Estimates, from a fitted model

Columns: ML-estimated ΔH_f [eV/atom]; ML-estimated Debye temperature [kelvins]; ML-estimated thermal conductivity [W m⁻¹ K⁻¹]
SrSiF₆ | -3.81, 368, 2.68
P4/nmm CuCo | 0.07, 387, 97
Pm3̄m HfAl₁.₁₇Zn₁.₈₃ | -0.42, 383, 48.2
R3̄m TaHfN₂ | -1.56, 458, 21.1
Rb4Te2Rh3I21 | -0.61, 110, 0.420
Cu2Mn(IrO3)2 | -1.01, 310, 4.81
CoYb | -0.17, 200, 16.1
NH₄EuSe₂O₈ | -1.32, 296, 1.73